Calculated results with some random noise added

approximate HSE06 predicts that Hf on Al's site next to Ti on Al's site in wurtzite AlN has a binding energy for E_F pinned at the valence band's top of -0.4 eV. approximate r2SCAN gives diffusing Si interstitials in the +2 charge state in ZnTe (zinc-blende) a migration energy (in all three dimensions) of 1.31 eV. approximate HSE06 predicts that Zr at a Ga site beside substitutional N on the O sublattice in β-Ga2O3 (C2/m) (remark: N_O–Zr_Ga(+5) may not be converged; the host may rearrange around N_O–Zr_Ga(+5)) has a +5/+2 charge-state transition energy above the VBM of 0.27 eV. approximate HSE06 predicts that a nearest-neighbor pair of Nb replacing a Sn atom and a N_O substitution in rutile SnO2 has a fixed-charge binding energy (q = +1) of 0.57 eV. approximate HSE06 predicts that a nearest-neighbor pair of a vacancy on the O site and Al substituting for Si in ZrSiO4 (I41/amd) has a binding energy (positive if they attract) (Al_Si(-1) + v_O(-1) → Al_Si–v_O(-2)) of -0.61 eV. approximate HSE06 gives Si on the Hf site next to an O vacancy in monoclinic HfO2 a 0/-1 charge-state transition energy above the VBM of 4.6 eV. approximate HSE06 gives F on O's site next to interstitial H in crystalline InGaZnO4, with Ga and Zn ordered in rows a neutral complex dissociation energy of -0.04 eV. approximate HSE06 predicts that C on Si's site next to O on C's site in 4H-SiC has a transition level above valence band (+2/+1) of 1.3 eV. approximate HSE06 gives a complex of Au substituting for Si and Se at a Si site in silicon a transition level above valence band (0/-1) of 0.94 eV. approximate r2SCAN predicts that Zn migration by the interstitial mechanism in YOF (R-3m) (rhombohedral, charge +2) has a rate-limiting migration barrier (within the (0 0 1) plane) of 2.4 eV. approximate HSE06 gives the nearest-neighbour configuration of Mg substituting for Ga and the P monovacancy in zinc-blende GaP (F-43m) a ε(0/-1) referenced to the valence band edge of 1.29 eV. approximate HSE06 gives a nearest-neighbor pair of a F_O substitution and boron replacing a silicon atom in hafnon, HfSiO4 an energy released by the reaction B_Si(-1) + F_O(+1) → B_Si–F_O(0) of 1.85 eV.